Values estimated by a neural network for known or invented materials (not first-principles results):

WNi2Mo in P4/mmm
functional: ML-r2SCAN meta-GGA
CIELAB lightness: 82

rhombohedral FeIn₇Ir₁₈Rh₃Zr₇ in R3m
functional: ML-r2SCAN meta-GGA
solar absorptance at zero transmittance: 43 %

α-B₃O₆Tb
functional: ML-r2SCAN meta-GGA
average volume per atom: 9.7 Å3/atom

trigonal ordered Zr₂MgAs₀.₅P₀.₅ in P3̄m1
functional: ML-r2SCAN meta-GGA
R at λ = 633 nm: 49 %

monoclinic Al₄InTe₉ in C2/m
functional: ML-r²SCAN+rVV10
vib. free energy (50 K): 25 meV atom⁻¹

orthorhombic BCaGaO₄ in Ccc2, N atom occupying an O lattice site, at the chemical potential limit most favorable to the defect
functional: ML-r²SCAN with HSE06 band edges
remark: further charges may be stable
defect formation energy ΔHD,q (q = +2, EF = EV): 0.1 eV

rhombohedral Bi₈Pt₇Sc₈Se in R3m
functional: ML-r2SCAN meta-GGA
average volume per atom: 23 Å3/atom

ZrH2S in R3m
functional: ML-r²SCAN shifted to the HSE06 gap
estimated onset energy in excess of the band gap Eg: 0.12 eV

CaGe₂/c-BN(001) interface
functional: ML-r²SCAN with HSE06 band edges
remark: this method failed a lab check
p-type barrier height: 2.6 eV

cubic CCoGe₂Ta₃ in Fd3̄m
functional: ML-r2SCAN meta-GGA
elastic modulus (E): 339 GPa

La3Au3Bi4 in I-43d, Pb on Bi's site
functional: ML-HSE06 hybrid DFT
remark: further charges may be stable
(0/1-) CTL below the CBM: 0.7 eV

tetragonal ordered Ba₀.₇₅Ca₀.₂₅Ga₅Co in P4/mmm
functional: ML-r2SCAN meta-GGA
bulk modulus divided by modulus of rigidity: 1.7

Ba3Ca2As2Te2 in R-3m
functional: ML-r²SCAN+rVV10
energy separation between the two lowest conduction bands: 0.4 eV

rhombohedral Ba₃Ni₆O₁₃PbSi in R3m
functional: ML-r²SCAN+U
maximum spin moment within an atomic sphere: 1.6 μ_B

TiZnAgF13 in Fd-3m
functional: ML-r²SCAN+rVV10 shifted to the HSE06 gap
n(0): 1.8

monoclinic AsPSnZn in Cc
functional: ML-r2SCAN meta-GGA
bulk modulus divided by modulus of rigidity: 1.7

orthorhombic Al₂B₁₈FeMgNd₃ in Cmcm
functional: ML-r2SCAN meta-GGA
remark: 4f moments left out
maximum spin moment within an atomic sphere: 1.3 μ_B

a-La₀.₇₉Sr₀.₂₁OxNy (N/(N+O) = 0.27)
functional: ML-r²SCAN with HSE06's shift
remark: a learned potential made the glass; this method failed a lab check
index of refraction (n) for 633 nm light: 2.27

tetragonal IrPd₂PtSc in P4/mmm
functional: ML-r2SCAN meta-GGA
ε2 at 5 eV excluding the intraband (Drude) term: 8.0

Ba3WN4 in Pmn21
functional: ML-r2SCAN meta-GGA
intensity of the strongest infrared line: 2320 km/mol

trigonal CeCrO₆Sb in P3̄1c
functional: ML-r²SCAN+U
estimated minimum direct energy gap: 1.2 eV

rhombohedral CaMnO₈Se₂ in R3̄, temperature: 300 K
functional: ML-r²SCAN+U
100 × κC/(κP + κC): 39

tetragonal AlPdY₂ in P4/mmm
functional: ML-r2SCAN meta-GGA
ωp,min: 3.6 eV

monoclinic Cu₂F₂MoO₄ in Pm
functional: ML-r2SCAN meta-GGA
theoretical minimum κL: 1.1 W/(m K)